Estimated by a model fitted to DFT

garnet Y<sub>3</sub>Al<sub>5</sub>O<sub>12</sub> (space group Ia-3d), migration of the N interstitial, charge state +1 by ML-predicted r2SCAN -> migration barrier 1.22 eV
MgO (space group Fm-3m), Ag migration by the interstitial mechanism, rock-salt, charge +2 by ML-predicted r2SCAN -> migration barrier 0.96 eV
ZnTe (space group F-43m), Mg migration by the interstitial mechanism, zinc-blende, charge +2 by surrogate r2SCAN -> migration barrier 0.75 eV
ordered crystalline InGaZnO<sub>4</sub> (space group P2/m), migration of the Ta interstitial, charge state +3 by ML-predicted r2SCAN -> migration barrier 1.17 eV
ordered zinc-blende Si<sub>0.5</sub>Ge<sub>0.5</sub> (space group F-43m), migration of the S interstitial, charge state +1 by ML-predicted r2SCAN -> migration barrier 1.17 eV
4H-SiC (space group P6<sub>3</sub>mc), vacancy-mediated Au diffusion on the Si sublattice, charge state -1 by ML-predicted HSE06 -> migration barrier 4.51 eV
rutile SnO<sub>2</sub> (space group P4<sub>2</sub>/mnm), migration of the Ga interstitial, charge state +1 by ML-predicted HSE06 -> migration barrier 0.58 eV
GeO2 (space group P42/mnm), Sb migration by the interstitial mechanism, rutile, charge +5 by ML-HSE06 -> migration barrier 2.11 eV